Estimates from a network trained on simulations for known or invented materials (not calculations):

We ran ML-r²SCAN on Ca3ZnSi2O8 (space group P21/c) and found that its static ε$_{r}$ is 12.1.
When Fe$_{3}$WO$_{6}$(BO$_{3}$) (space group P2$_{1}$) is calculated with ML-r²SCAN and HSE06, the static ε$_{r}$ is 15.7.
We ran ML-r²SCANh on Mg2Ti3O8 (space group P31c) and found that its static ε$_{r}$ is 30.2.
We ran ML-r²SCAN on LiMo2SbO8 (space group C2/c) and found that its static ε$_{r}$ is 20.3.
When Ca$_{2}$Sn$_{4}$GeTe$_{4}$Se$_{3}$ (space group R$\bar{3}$m) is calculated with ML-r²SCAN and r²SCAN+rVV10, the static ε$_{r}$ is 114.
When Be2CdSi9As6 (space group Pmn21) is calculated with ML-r²SCAN, the static ε$_{r}$ is 12.2.
When RaSr$_{2}$Y$_{6}$O$_{12}$ (space group P$\bar{6}$) is calculated with ML-r²SCAN, the static ε$_{r}$ is 20.2.
When CoF2 (space group P42/mnm) is calculated with ML-r²SCAN+U and HSE06, the static ε$_{r}$ is 5.81.
We ran ML-r²SCANh on Ca$_{2}$ZrO$_{4}$ (space group C2/m) and found that its static ε$_{r}$ is 17.8.
When NiPtTeO$_{6}$ (space group P$\bar{3}$1c) is calculated with ML-r²SCAN+U and HSE06, the static ε$_{r}$ is 9.7.
When Ac$_{2}$TeSe$_{2}$ (space group I$\bar{4}$2d) is calculated with ML-HSEsol, the static ε$_{r}$ is 18.0.
When ordered CaSi$_{0.25}$Ge$_{0.75}$S$_{2}$O (space group P2$_{1}$2$_{1}$2$_{1}$) is calculated with ML-r²SCAN, the static ε$_{r}$ is 11.6.